Properties predicted by machine learning for real and hypothetical materials (not first-principles results)

Within ML-r2SCAN, orthorhombic Zr2PtH6 [Immm, no. 71] is found to have an energy of formation of -0.52 eV/atom.
The (115) surface of orthorhombic Ti4MnWC6 [Amm2, no. 38] was studied in an ML model of the study of adsorption in HSE06+D4 (starting from r2SCAN's structures), where its adsorption energy of H by HSE06+D4 equals -0.49 eV.
rhombohedral Co2SnAuF9 [R-3m, no. 166] was studied in ML-HSE06, where its estimated band gap equals 2.03 eV.
Within ML-HSE06, triclinic C2H6MgO6 [P1, no. 1] is found to have an estimated band gap of 6.94 eV.